Estimates, from a fitted model

Columns: ML-estimated E_g [electronvolts]; ML-estimated average atomic volume [Å³]; ML-estimated thermal conductivity k [W/(m K)]; ML-estimated static dielectric constant; ML-estimated rigidity [GPa]
Dy3InNiO7 = 3.4 12.7 2.28 16.2 71
Ca0.7Sr0.3HfO3 = 6.0 13.1 2.87 27.7 100
ZnS2C2N2 = 4.2 18.6 2.46 6.0 9
Ba2As1.72Bi0.28Se5 = 1.3 30 0.494 22.5 17
Mg2C0.05Si0.95 = 0.8 21 5.8 20.6 50
Fe3Nd3(Co3O7)2 = 1.7 11.6 3.12 19.0 52
La1.21Bi0.79S3 (space group No. 12) = 1.2 25 0.81 40.7 30
BiSBr0.11Cl0.89 = 1.9 26 0.79 45.1 15
Cs0.8F3Rb0.2Sn = 4.2 22 0.75 9.8 9
Zn0.2Cd3.8GeS6Co0.005 = 2.6 23 1.64 9.9 19
CsAsS0.12Se1.88 = 1.8 34 0.53 10.5 7.1
Cu2SnSeS2 = 1.0 21 1.89 13.6 25
Ba2CdO3 = 3.2 18.2 1.47 21.7 36
Na2Sn(AsS3)2 = 1.9 24 1.01 16.7 13
KZn2NdCl2O3 = 4.9 19.3 1.78 9.9 22
Cu2Sn0.52Si0.48S3 = 1.5 18.9 1.57 11.0 30
NdMg3P3 (space group No. 194) = 1.2 22 3.46 18.7 41
In1.9Ga0.1O3 (space group No. 206) = 3.3 12.8 8.9 10.9 65
Al0.2P0.8 = 1.1 18.0 7.1 14.8 51
BaZr0.9Fe0.1O3 = 3.0 14.5 4.18 40.8 90
YFe0.94Lu0.06O2.968 = 2.1 11.4 4.84 26.3 80
Cs0.92K0.08Ba2Nb3O10 (space group No. 33) = 3.5 15.4 1.14 62 50
TlHg7S6Cl5 = 2.5 26 0.353 18.9 11
TlAs3PbSe6 = 1.1 26 0.52 60 15
OsSe1.9S0.1 = 1.2 17.4 7.2 20.0 100
Al0.95Ga0.05P = 2.5 20 31.3 9.8 48
Ni0.09Mg0.91O (space group No. 225) = 5.1 9.3 14.1 9.3 120
Ru3RhO6 (space group No. 15) = 0.64 10.4 11.3 14.2 80
CdK0.5Tl1.5GeTe4 = 0.9 32 0.388 20.0 10
Ge0.9Si0.1O2 = 5.1 12.8 8.0 7.3 36
HgIn2Te3.97S0.03 (space group No. 82) = 1.0 34 0.88 14.4 15
Rb3As2Cl1.35Br7.65 = 2.5 34 0.378 12.8 7.7